## HfTiAs2 in No. 186
ML-DFT (r2SCAN) results
mean linear CTE at room temperature: 9.0 ×10⁻⁶ K⁻¹

## Na3LiMo6Se8 in No. 2
ML-DFT (r2SCAN) results
estimated electronic band gap: 1.34 eV

## SrMg2Ga in No. 63
ML-DFT (r2SCAN) results
ωp: 3.56 eV

## AlP/ZnTe0.625S0.375 on a (001) InP substrate
ML-HSE06 + spin-orbit coupling results
remark: this method failed a lab check
conduction band step from the first layer to the second layer: 0.54 eV

## rhombohedral LaCuO3(10-14) contact to hexagonal CaIn2P2(10-10)
ML-r2SCAN+rVV10 with HSE06 band edges results
remark: this method failed a lab check
ΦBn: 1.55 eV

## KNb0.5Ta0.5O3/Y0.5La0.5GaO3 on a (001) YLuO3 substrate
an ML model of a dielectric-dependent hybrid + spin-orbit coupling results
remark: this method failed a lab check
conduction band step from the first layer to the second layer: 2.16 eV

## C16H12Cl3NO3 in No. 2
ML-hybrid DFT (HSE06) results
εs: 3.95

## AlSiScOx glass (Al:Si:Sc = 55:29:16)
ML-hybrid DFT (HSE06) results
remark: a learned potential made the glass
estimated energy gap including band tails: 5.55 eV

## orthorhombic Co2Si(100) contact to stannite Cu2CdGeTe4(110)
ML-r2SCAN+rVV10 with HSE06 band edges results
remark: this method failed a lab check
ΦBn: 0.23 eV

## zinc selenate (ZnSeO4) in No. 33
ML-hybrid DFT (HSE06) results
estimated electronic band gap: 4.85 eV

## AgGePS in No. 29, (010) slab
ML-DFT (r2SCAN) results
ionization potential: 5.49 eV

## rhombohedral NaHoS2(10-14) on hexagonal SrPd5(0001)
ML-r2SCAN+rVV10 results
remark: this method failed a lab check
interfacial work of separation: 1.67 J/m^2

## Ca0.6Al0.4O1.2/GaN
ML-r2SCAN with hybrid band edges results
remark: a learned potential made the glass; this method failed a lab check
conduction band offset (CBO, the insulator relative to the semiconductor): 1.71 eV

## Pt2Ir2Zn3Sn in R-3m, (01-18) surface
an ML model of the study of adsorption in HSE06 (starting from r2SCAN's structures) results
E_ads(F) from HSE06: 0.05 eV

## Si9As5O3F in No. 51
ML-DFT (r2SCAN) results
mh: 0.56 m0

## HfN(100) contact to single-layer PbI2
ML-r2SCAN+rVV10 with HSE06 band edges results
remark: this method failed a lab check
ΦBn: 0.51 eV

## Ag2HgGeTe2Ca2 in C2
ML-hybrid DFT (HSE06) results
estimated electronic band gap: 0.56 eV

## AgGaTeS in No. 9, O substituting for Ga
an ML model of the study of a defect (r2SCAN+rVV10, against HSE06's band edges) results
remark: further charges may be stable
ΔHf of the defect at EF = E_VBM + Eg/2 in its most favorable growth limit: 2.86 eV

## Gd3FeO6 in No. 146
ML-DFT (r2SCAN) results
remark: without LO-TO splitting
highest optical phonon frequency at Γ: 600 1/cm

## SiPZnOx glass (Si:P:Zn = 38:35:27)
ML-r2SCAN with HSE06's shift results
remark: a learned potential made the glass; this method failed a lab check
estimated optical band gap (Tauc): 5.52 eV

## CsAsCl4 in C2/m
ML-vdW-DF3-opt2 results
formation enthalpy: -1.28 eV/atom

## Sr3CaAl8O16 in R-3
ML-DFT (r2SCAN) results
elastic shear modulus: 57 GPa

## germanium carbide (GeC) in No. 186, C vacancy
ML-DFT (r2SCAN) results
remark: further charges may be stable
transition level ε(+/0) measured from the VBM: 1.18 eV

## Ru3Ca on amorphous ZrO2
ML-DFT (r2SCAN) results
remark: a learned potential made the glass; this method failed a lab check
WF_eff: 3.60 eV